# Approximate values from a learned model for materials that may not exist (not calculations)

Crystal  Symmetry  Method  ρ$_0$ × λ [×10⁻¹⁶ Ω m²]
Co4GeAs3  Pmm2  ML-r2SCAN  16.3
Hf4SnP2S  P-6m2  ML-r2SCAN  20.1
Cd11Ru4O24  I41  ML-r2SCAN  151
Ti2Rh12P7  P-6  ML-r2SCAN  34.7
monoclinic TiSb$_2$Ru$_2$Rh$_2$O$_{13}$  C2/m, #12  ML-r2SCAN  94
monoclinic Mn$_2$Co$_3$Ir$_3$  Cm, #8  ML-r2SCAN  13.3
monoclinic Na$_2$Sc$_6$InGa  C2/m, #12  ML-r2SCAN  45.1
monoclinic Sr$_4$Ca$_4$CoCuPd  Cm, #8  ML-r2SCAN  41.6
tetragonal TaGd$_3$Zn$_2$  P4/mmm, #123  ML-r2SCAN  18.4
orthorhombic CaMg$_{14}$Ga  Amm2, #38  ML-r2SCAN  16.7
trigonal La$_3$Cu$_2$Si$_9$Ni$_2$Ru  P$\bar{3}$m1, #164  ML-r2SCAN  23.7
tetragonal Pt$_2$Ir$_2$Zn  P4/mbm, #127  ML-r2SCAN  10.7